crystal & space group & theory & me* [m₀] \\
\hline
K3LiGa4H16 & No. 14 & ML-r²SCAN & 1.06 \\
CsTa(AsO4)2 & No. 12 & ML-r²SCAN & 1.09 \\
Tl3H3KO3 & No. 14 & ML-r2SCAN+rVV10 & 0.64 \\
AlFe(PO4)2 & No. 2 & ML-r2SCAN+U & 43 \\
Ca8H2P4O & I4/mmm & ML-r²SCAN & 0.73 \\
Zr2P2O8(SO4) & No. 2 & ML-r²SCAN & 9.7 \\
Ge12H14Cl2O2Zn & No. 14 & ML-r2SCAN+rVV10 & 0.93 \\
Ga2SiTe5 & No. 36 & ML-r2SCAN+rVV10 & 0.39 \\
BiTeCl (bismuth tellurium chloride) & No. 12 & ML-r2SCAN+rVV10 & 0.29 \\
BaBeSr2F8 & No. 2 & ML-r2SCAN+rVV10 & 0.58 \\
La3Sc3As2O14 & Pc & ML-r²SCAN & 1.36 \\
Sr3TaO5 & Cm & ML-r²SCAN & 1.27 \\